Values estimated by a neural network for materials that may not exist:

When As6In2P4Sn3 [P2_12_12, orthorhombic] (300 K) is calculated with ML-r2SCAN+rVV10, the lattice heat conductivity is 3.2 W/m-K.

When BeS14Sc6Sn2 [P3, trigonal] (300 K) is calculated with ML-r2SCAN, the lattice heat conductivity is 1.8 W/m-K.

When Cl6PdSr [C2/c, monoclinic] (300 K) is calculated with ML-r2SCAN+rVV10, the lattice heat conductivity is 0.8 W/m-K.

We ran ML-r2SCAN on O5Sr2Y2 [C2/m, monoclinic] (300 K) and found that its lattice heat conductivity is 7 W/m-K.

When Sr4TeSe3 [R-3m] (at 300 K) is calculated with ML-r2SCAN+rVV10, the lattice heat conductivity is 7 W/m-K.

When K2NbNiO7Zn2 [Pna2_1, orthorhombic] (300 K) is calculated with ML-r2SCAN, the lattice heat conductivity is 1.3 W/m-K.

When Ba8Mg4S3Se9 [Pnma, orthorhombic] (300 K) is calculated with ML-r2SCAN+rVV10, the lattice heat conductivity is 1.3 W/m-K.

When Ac8Fe4MnO24Zr3 [P2_1/c, monoclinic] (300 K) is calculated with ML-r2SCAN+U, the lattice heat conductivity is 2.5 W/m-K.

When Ag3NaSe6Ti2 [Cm, monoclinic] (300 K) is calculated with ML-r2SCAN, the lattice heat conductivity is 0.6 W/m-K.

When FMnO3Sr2 [P4/nmm, tetragonal] (300 K) is calculated with ML-r2SCAN+U+rVV10, the lattice heat conductivity is 3.2 W/m-K.

When Ba4Se3Te [Cmmm, orthorhombic] (300 K) is calculated with ML-r2SCAN+rVV10, the lattice heat conductivity is 5 W/m-K.

When C48H26S2 [C2, monoclinic] (300 K) is calculated with ML-r2SCAN+rVV10, the lattice heat conductivity is 1.9 W/m-K.

We ran ML-r2SCAN on BaTlH5 [Pbcm] (at 300 K) and found that its lattice heat conductivity is 1.4 W/m-K.

We ran ML-r2SCAN+U on BaO8Pt2V2 [I4_1/acd, tetragonal] (300 K) and found that its lattice heat conductivity is 2.5 W/m-K.

When Ga8InN13W2 [Cc, monoclinic] (300 K) is calculated with ML-r2SCAN, the lattice heat conductivity is 49 W/m-K.

When AsHKP [P3m1, trigonal] (300 K) is calculated with ML-r2SCAN, the lattice heat conductivity is 1.7 W/m-K.